{"formula": "Ba2PbTe3", "sg": "Immm", "case": "Te vacancy migration, ion charge: 2, path: the easiest", "xc": "ML-r2SCAN+rVV10 on a learned potential's paths", "activation barrier for hopping [eV]": 1.24}
{"formula": "Tl3Zn5HgCl15", "sg": "P2", "case": "interstitial Tl (Tl(i)) diffusion, ion charge: 1, path: the easiest", "xc": "ML-r2SCAN+rVV10 on a learned potential's paths", "activation barrier for hopping [eV]": 0.45}
{"formula": "LiGeO2", "sg": "Pccn", "case": "O vacancy migration, ion charge: -2, path: the easiest", "xc": "ML-r2SCAN on a learned potential's paths", "activation barrier for hopping [eV]": 0.65}
{"formula": "Ca3Y12Mo2S25", "sg": "Cmce", "case": "Y vacancy migration, ion charge: 1, path: the easiest", "xc": "ML-HSE06 on a learned potential's paths", "activation barrier for hopping [eV]": 1.48}